Estimates, from a fitted model

compound | ML-estimated Debye θ [kelvins]
Bi2NiTe4: 159
CoRb2O2: 205
Zn3Cs2S4 (#70): 224
Os4Sn6Y: 277
NiHfSb: 284
Eu5Al4: 211
WMgCe3N5: 380
FePTa: 464
Ho3B10Rh19: 392
Ba4ZrAs4: 197
AgAs5SrZn6: 273
LaNi2P0.82Ge1.18: 354
CoZrGe: 407
CrCuHPbO5: 282
Ag4Cu6MnO9: 258
V1.08Cu0.92: 409
RbRuO3: 266
PPt3: 204
MnSrI6: 113
Zn3AsN (#221): 345
Cu4TbP2 (#58): 340
SiSnS3: 225
Ti3Al0.21Ga0.79: 438
AgRh2Se3.68Te0.32: 175
Nb3Ni: 360
PtGa3La2: 239
LuPd0.0272Ni0.6528Si3.13: 465
Sm3AlO6 (Cmc21): 428
Co6NiMo6: 442
ReCo2MnSr3O10: 380
K6BiSb: 161
K2SiS4: 224